Cu2As2O7 [P-1, No. 2] by ML-r2SCAN+U -> predicted band gap 2.23 eV
AlVO4 [Imma] by ML-r2SCAN -> mean linear thermal expansion at 300 K 6.5 ppm/K
W2B/3C-SiC(001) interface by ML-r2SCAN with HSE06 band edges (remark: this method failed a lab check) -> electron barrier 0.51 eV
Zn3BeTe4 [I-42m, No. 121], diffusion of interstitial tellurium, path: the easiest by ML-HSE06 on a learned potential's paths -> migration barrier 0.18 eV
Cs4Li3Nb3Zn3In2S17 [I-4, No. 82], at 300 K by ML-r2SCAN -> isotopically pure lattice thermal conductivity 0.60 W/(m K)
GeV2MoO10 [P21] by ML-HSE06 -> predicted band gap 3.40 eV
Nb6N [R-3], (01-15) surface by ML-r2SCAN -> work function 4.11 eV
a-Ge14Si9Te77 by ML-r2SCAN+D3 (remark: a learned potential made the glass) -> formation energy 0.07 eV/atom